Values estimated by a neural network for real and hypothetical materials (not calculations):

[ML-r²SCAN] CeIrSb [#62]: interband ε2 (1 eV) = 23.4
[ML-r²SCAN] F6IrY [#148], (14-50) slab, from the bulk band edges: electron affinity = 3.45 eV
[ML-r²SCAN] orthorhombic CaO3Pb: formation energy with spin-orbit coupling = -1.86 eV/atom
[ML-r²SCAN] LaMg9Zn2 [#141]: states at Fermi level = 0.386 per eV per atom